Values estimated by a neural network for materials that may not exist:

ML-DFT (r2SCAN) gives the lanthanum rhodium platinum germanide La3RhPt3Ge2 in P-62m a shear modulus of elasticity of 32.7 GPa.
ML-DFT (r2SCAN) gives amorphous NaInSe (atomic ratio Na:In:Se = 28:15:57) (remark: a learned potential made the glass) a low-frequency dielectric constant of 13.9.